Output of a DFT surrogate for materials that may not exist

compound & symmetry & case & method & remark & result \\
\hline
La7Pb2SbN2 & I4/mmm & - & ML-r²SCAN+rVV10 & - & plasma energy ħω_p 2.71 eV \\
SrBr$_2$(001) (P4/n) deposited on RhTe(10$\bar{1}$0) (P6$_3$/mmc) & - & - & ML-r²SCAN+rVV10 & this method failed a lab check & work of separation (WoS) 0.33 J/m2 \\
amorphous Hf0.8Al0.2O1.9 on Ge & - & - & ML-r²SCAN with hybrid band edges & a learned potential made the glass; this method failed a lab check & conduction-band offset (Hf$_{0.8}$Al$_{0.2}$O$_{1.9}$ minus Ge) 2.79 eV \\
Fe$_4$Ge$_9$BN$_{15}$ & R3 & - & ML-r²SCAN & - & mean linear CTE at 300 K 3.6 10⁻⁶/K \\
PdF$_4$ in bilayer form & - & - & ML-r²SCAN+rVV10 & this method failed a lab check & reversible work of separation per unit interface area 0.310 J/m2 \\
InN(11$\bar{2}$0) (P6$_3$mc)/AlF$_3$(01$\bar{1}$2) (R$\bar{3}$c) stack & - & - & ML-r²SCAN+rVV10 with HSE06 band edges & - & valence-band offset (InN minus AlF$_3$) 5.11 eV \\
Ca$_2$Li$_3$InY$_4$ & P$\bar{4}$m2 & - & ML-r²SCAN & - & incompressibility 30.4 GPa \\
Rb3TlAt4 & R-3m & neutral Rb vacancy, Rb-rich & ML-r²SCAN+rVV10 & - & E$_{form}$ 3.80 eV \\
arsenic-tellurium-selenium glass (37 at.% As, 61 at.% Te and 2 at.% Se) & - & - & ML-r²SCAN+D3 & a learned potential made the glass & E$_{form}$ 0.12 eV/atom \\
Mn$_2$Fe$_3$Se$_5$S$_5$ & Pmn2$_1$ & - & ML-r²SCANh & without LO-TO splitting & highest Γ-point phonon frequency 371 cm⁻¹ \\
Ba$_{24.9}$Si$_{21.2}$O$_{26.9}$N$_{26.9}$ glass & - & - & ML-r²SCAN with HSE06's shift & a learned potential made the glass; this method failed a lab check & estimated E$_{Tauc}$ 3.27 eV \\
Mg$_2$Er/AlN(000$\bar{1}$) contact & - & - & ML-r²SCAN with HSE06 band edges & this method failed a lab check; 4f levels left out & n-type Schottky barrier 1.73 eV \\
4H-SiC–Ta$_{0.8}$Si$_{0.2}$Se$_{1.6}$ interface & - & - & ML-r²SCAN with hybrid band edges & a learned potential made the glass; this method failed a lab check & conduction-band offset (Ta$_{0.8}$Si$_{0.2}$Se$_{1.6}$ minus 4H-SiC) 0.46 eV \\
TiO$_2$(110) (rutile type)/Ru(0001) interface & - & - & ML-r²SCAN+rVV10 & this method failed a lab check & interfacial cleavage energy 1.53 J/m2 \\
InGaAs$_2$–Hf$_2$La$_2$O$_7$ interface & - & - & ML-r²SCAN with hybrid band edges & a learned potential made the glass; this method failed a lab check & conduction-band offset (Hf$_2$La$_2$O$_7$ minus InGaAs$_2$) 2.89 eV \\
LaPt$_2$/diamond(110) contact & - & - & ML-r²SCAN & - & interfacial energy 4.49 J/m2 \\
SrBi$_2$O$_4$ & C2/m & interstitial O (O$_{\mathrm{i}}$) & ML-r²SCAN with HSE06 band edges & further charges may be stable & (0/-) acceptor level above the valence band 1.85 eV \\
Au$_6$SnFe$_2$ & C2/c & - & ML-r²SCAN+rVV10 & - & estimated electronic band gap 0.00 eV \\
NaCaPaO$_4$ & C2 & - & ML-r²SCAN+U and HSE06 & - & static k value 13.3 \\
K$_2$AgGaAs$_2$(211) slab & Ibam & - & ML-r²SCAN+rVV10 & - & ionisation energy 3.29 eV \\
HfMo$_2$/AlGaAs$_2$(001) contact & - & - & ML-r²SCAN & - & interfacial energy 0.51 J/m2 \\
Mg$_2$ZnO$_3$ & Cmc2$_1$ & F at the O position (FO) & ML-r²SCAN with HSE06 band edges & further charges may be stable & (+/0) donor level above the valence band 4.15 eV \\
Zn$_2$ScO$_2$N & Cmc2$_1$ & (Sc_Zn + Zn_Sc) defect complex, charge: 0 & ML-r²SCAN & - & energy cost of swapping two nearby atoms 0.75 eV \\
IrSn5 & I4/mcm & - & ML-r²SCAN & - & plasma energy ħω_p 3.66 eV \\